Estimated by a model fitted to DFT

- monoclinic HfO2, (V_O–K_i) defect complex: ML-estimated HSE06 hybrid DFT association energy (positive if bound) for V_O× + K_i• -> (V_O–K_i)• 0.66 eV
- ZnO, (Sr_Zn–Cr_i) defect complex: surrogate HSE06 hybrid DFT (remark: shallow levels aren't counted) (2+/+) thermodynamic transition level above the valence band edge 1.5 eV
- GaN, (Nb_Ga–Sn_Ga) defect complex: surrogate HSE06 hybrid DFT association energy (positive if bound) for Nb_Ga• + Sn_Ga• -> (Nb_Ga–Sn_Ga)•• -0.36 eV
- θ-Al2O3 [C2/m], As on Al's site next to Mg on Al's site: surrogate HSE06 hybrid DFT association energy (positive if bound) for As_Al′′ + Mg_Al′ -> (As_Al–Mg_Al)′′′ -0.72 eV
- monoclinic ZrO2 [P21/c], vacancy of O next to interstitial Na: surrogate HSE06 hybrid DFT (remark: shallow levels aren't counted) (3+/+) thermodynamic transition level above the valence band edge 3.49 eV
- Si, substitutional Sc paired with a vanadium interstitial: ML-HSE06 hybrid DFT association energy (positive if bound) for Sc_Si′ + vanadium_i•• -> (Sc_Si–vanadium_i)• 1.36 eV
- 4H-SiC, (P_Si–Cl_i) defect complex: estimated HSE06 hybrid DFT (remark: shallow levels aren't counted) (2+/0) thermodynamic transition level below the conduction band edge 1.24 eV
- InGaZnO4 [P2/m], La on Zn's site next to a vacancy of Zn, an ordered alloy: ML-estimated HSE06 hybrid DFT (remark: shallow levels aren't counted) (+/-) thermodynamic transition level below the conduction band edge 2.07 eV
- Sc2O3 [Ia-3], Zr migration by the interstitial mechanism, bixbyite, charge +2: ML-estimated HSE06 hybrid DFT migration barrier 2.23 eV
- AlN, (C_N–La_Al) defect complex: estimated HSE06 hybrid DFT association energy (positive if bound) for C_N• + La_Al•• -> (C_N–La_Al)••• 1.84 eV
- ZrHfO4 [Pc], (Ga_O–F_i) defect complex, ordered alloy: ML-predicted HSE06 hybrid DFT (remark: shallow levels aren't counted) (2+/0) thermodynamic transition level below the conduction band edge 2.6 eV
- β-Ga2O3, diffusion of Ga-site Ni via Ga vacancies, net charge +4: ML-predicted r2SCAN meta-GGA migration barrier 2.73 eV